These calculated values have been blurred a little, so none is exact

1. monoclinic HfO2, Lu atom occupying a Hf site paired with a Sn_Hf substitution: approximate HSE06 complex binding energy, Lu_Hf(+1) + Sn_Hf(0) → Lu_Hf–Sn_Hf(+1) 0.27 eV